compound; space group; theory; valence-band spin-splitting coefficient α [eV Å]
CsClBr2; R-3m; ML-r2SCAN with spin–orbit coupling; 0.0000
rhombohedral Sr2NBr; R-3m, #166; ML-r2SCAN with spin–orbit coupling; 0.0000
triclinic Rb8DyH2I2Cl4F3; P-1, #2; ML-r2SCAN with spin–orbit coupling; 0.0000
CsTaWO6; P1; ML-r2SCAN with spin–orbit coupling; 0.0697
rhombohedral BaSrV4H16O4; R32, #155; ML-r2SCAN with spin–orbit coupling; 0.0710
tetragonal Hg2ClBrF2; P4mm, #99; ML-r2SCAN with spin–orbit coupling; 0.1300
monoclinic Cs6H2ClF3; C2/m, #12; ML-r2SCAN with spin–orbit coupling; 0.0000
rhombohedral Th3P2As2; R-3m, #166; ML-r2SCAN with spin–orbit coupling; 0.0000
CoAsTe; Pbca; ML-r2SCAN with spin–orbit coupling; 0.0000
trigonal MgTiTeO6; P-31c, #163; ML-r2SCAN with spin–orbit coupling; 0.0000
monoclinic K2AuAsS4; P21/m, #11; ML-r2SCAN with spin–orbit coupling; 0.0000
cubic LiCaGaF6; Pn-3, #201; ML-r2SCAN with spin–orbit coupling; 0.0000
LiNi2F5; Cmcm; ML-r2SCAN with spin–orbit coupling; 0.0000
MgH34C14N10Cl6O10; Cm; ML-r2SCAN with spin–orbit coupling; 0.0256
triclinic In2GeSe3; P-1, #2; ML-r2SCAN with spin–orbit coupling; 0.0000
tetragonal KScCl2F2; P4/mmm, #123; ML-r2SCAN with spin–orbit coupling; 0.0000
Ag2Al2Se3Po; C2; ML-r2SCAN with spin–orbit coupling; 0.4475
Cs4RbReO6; C2/m; ML-r2SCAN with spin–orbit coupling; 0.0000
triclinic Cs2KPCl6; P-1, #2; ML-r2SCAN with spin–orbit coupling; 0.0000
hexagonal Er3NiGaS7; P63, #173; ML-r2SCAN with spin–orbit coupling; 0.1304
tetragonal Ca3La4Sc2Te12; P42/mbc, #135; ML-r2SCAN with spin–orbit coupling; 0.0000
triclinic KCaMgAl3S7; P-1, #2; ML-r2SCAN with spin–orbit coupling; 0.0000
trigonal CsAg2AcAs2; P-3m1, #164; ML-r2SCAN with spin–orbit coupling; 0.0000
orthorhombic Na3Ca2TaO6; Fddd, #70; ML-r2SCAN with spin–orbit coupling; 0.0000
cubic Ra2CaCrO6; Fm-3m, #225; ML-r2SCAN with spin–orbit coupling; 0.0000
orthorhombic Ho2TiO5; Pnma, #62; ML-r2SCAN with spin–orbit coupling; 0.0000
orthorhombic BaSr2SnSe4; Pmmm, #47; ML-r2SCAN with spin–orbit coupling; 0.0000
hexagonal Ag3NaW2O8; P63cm, #185; ML-r2SCAN with spin–orbit coupling; 0.0935
AcHAt2; R3m; ML-r2SCAN with spin–orbit coupling; 0.1963
SrCa4Te5; I4/mmm; ML-r2SCAN with spin–orbit coupling; 0.0000
rhombohedral ScAlSiO; R-3m, #166; ML-r2SCAN with spin–orbit coupling; 0.0000
rhombohedral Rb2CdPbBr6; R-3, #148; ML-r2SCAN with spin–orbit coupling; 0.0000